Surrogate-model predictions

crystal & theory & remark & interfacial work of separation [J/m2] \\
\hline
cubic PdAs$_{2}$(110)/orthorhombic BaMgF$_{4}$(010) junction & estimated r²SCAN+rVV10 & this method failed a lab check: work of separation & 0.4 \\
cubic Co$_{3}$O$_{4}$(100)/tetragonal AlInAs$_{2}$(001) [zincblende (100)] junction & estimated r²SCAN+rVV10 & - & 2.1 \\
P6/mmm YB2(10-11) on P-421m AgYTe2(001) & estimated r²SCAN+rVV10 & this method failed a lab check: work of separation & 1.4 \\
P63/mmc InSe(0001) on F-43m AlAs(110) & estimated r²SCAN+rVV10 & - & 0.2 \\
hexagonal Sr(0001)/rhombohedral NaN$_{3}$(11$\bar{2}$0) junction & estimated r²SCAN+rVV10 & this method failed a lab check: work of separation & 0.5 \\
rhombohedral PtCoO$_{2}$(01$\bar{1}$2)/cubic ThN(111) junction & estimated r²SCAN+rVV10 & - & 4.6 \\
cubic TbMg(110)/SnSe(010) (Cmcm) junction & estimated r²SCAN+rVV10 & this method failed a lab check: work of separation & 1.6 \\
cubic TiIr$_{3}$(110)/hexagonal YSi$_{2}$(11$\bar{2}$0) junction & estimated r²SCAN+rVV10 & - & 4.2 \\
orthorhombic Ti$_{2}$Se(100)/tetragonal NbIr(100) junction & estimated r²SCAN+rVV10 & - & 4.3 \\
cubic BaSnO$_{3}$(110)/cubic CoO(100) junction & estimated r²SCAN+rVV10 & - & 1.2 \\
Pm-3m VRh3(110) on R-3 La4Ti3O12(10-14) & estimated r²SCAN+rVV10 & this method failed a lab check: work of separation & 1.8 \\
cubic BP(110)/orthorhombic Ca$_{3}$SiO(001) junction & estimated r²SCAN+rVV10 & - & 1.2 \\
hexagonal Hf$_{5}$Ge$_{3}$(10$\bar{1}$0)/rhombohedral CaSnO$_{3}$(10$\bar{1}$4) junction & estimated r²SCAN+rVV10 & this method failed a lab check: work of separation & 3.2 \\
cubic Ba$_{2}$MgWO$_{6}$(100)/orthorhombic SrBi$_{2}$Ta$_{2}$O$_{9}$(100) junction & estimated r²SCAN+rVV10 & - & 1.6 \\
hexagonal Zr(0001)/cubic FeCo(110) junction & estimated r²SCAN+rVV10 & - & 4.5 \\
orthorhombic PtSi(100)/tetragonal PdHg(101) junction & estimated r²SCAN+rVV10 & - & 2.4 \\